Throughout this document, values are a machine-learned model's estimates of what the named functional would produce, not calculations or measurements. Some random noise has been added.

The surrogate HSE06 data give the pair stabilization energy (energy saved by combining two neutral defects into a neutral complex) for a single Br atom replacing Ge immediately neighbouring substitutional In on the Si site in SiGe, ordered as zinc blende (the real alloy is random) as 1.6 eV.
Property: dopant segregation energy (positive if the dopant prefers the semiconductor interior to every interface site); system: a single Zn atom replacing Si at the plane of contact between RhSi and Si(110) (remark: an idealized interface); surrogate r2SCAN value: -1.8 eV.
Checked the surrogate HSE06 defect binding energy (pair and separate parts all uncharged, positive means bound) for Ta at an interstitial site in the first coordination shell of an extra Cl atom between lattice sites in zinc-blende GaP and got 1.2 eV.
Q: What is the surrogate r2SCAN+rVV10 work of separation for C40-type NbSi2(11-21) covered first with an amount of F equivalent to 1/2 ML and then with Ag(001) (remark: this method has passed no lab check, and failed one on pairs that react)? A: 0.90 J/m².
When Ru(0001) deposited over a sheet density of 7.6e14 F atoms per cm² on HfO2(001) (baddeleyite structure) (remark: not checked against measurements) is treated with surrogate r2SCAN, the relaxed film-substrate work of separation is 1.91 J/m².
Surrogate r2SCAN+rVV10 | the Bi(0001)/B-ended CuAl2-type W2B(001) junction incorporating 2.43 ML of S (remark: this method has passed no lab check, and failed one on pairs that react) | separation energy per unit area (after relaxation, impurity kept on the side that minimizes the energy) | 0.44 J/m²
Surrogate HSE06 incremental interstitial binding energy for the defect in germanium made by adding a single Ag interstitial to the Zn3V complex (remark: all defects neutral): 2.87 eV.
Applied to rock salt-type TiN(110) coated with Ta(110), with Si at an areal density of 6.8 nm^-2 at the boundary (remark: not checked against measurements), surrogate r2SCAN gives the relaxed separation work (lower of the values for leaving the impurity on the film or on the substrate) as 2.82 J/m2.
Applied to Ba on the Ge sublattice as a nearest neighbour of S on the Ge sublattice in Ge (Fd-3m), surrogate HSE06 gives the pair binding energy (neutral charge states, negative if unbound) as about 2.8 eV.
The surrogate HSE06 functional places the neutral binding energy (referenced to the two isolated neutral defects, positive if pairing is favoured) for the nearest-neighbour configuration of one Cu atom in an interstitial position and the V_Zn defect in ZnSe (F-43m) at 4.0 eV.
